These calculated values have been blurred a little, so none is exact

approximate hybrid DFT (HSE06) predicts that Be at the Si position next to vanadium at the Si position in 4H-silicon carbide has a binding energy of the complex (neutral defects, positive = bound) of 1.91 eV.
approximate hybrid DFT (HSE06) predicts that a nearest-neighbor Y_Hf–Y_Hf pair in monoclinic hafnium oxide has a binding energy of the complex (n-type limit, EF = Ec, positive = bound) of -0.36 eV.
approximate hybrid DFT (HSE06) predicts that a nearest-neighbor Hf_Al–H_i pair in α-alumina has a binding energy of the complex ((Hf_Al-H_i)^{0} formed from Hf_Al^{+1} + H_i^{-1}, positive = bound) of 2.15 eV.
approximate hybrid DFT (HSE06) gives C on N's site next to Y on Al's site in wurtzite AlN (P63mc) a binding energy of the complex (neutral defects, positive = bound) of 0.6 eV.
approximate hybrid DFT (HSE06) gives a nearest-neighbor W_Hf–H_i pair in HfZrO4 (HZO) (Pc) (an ordered alloy) a binding energy of the complex ((W_Hf-H_i)^{-2} formed from W_Hf^{-1} + H_i^{-1}, positive = bound) of 0.15 eV.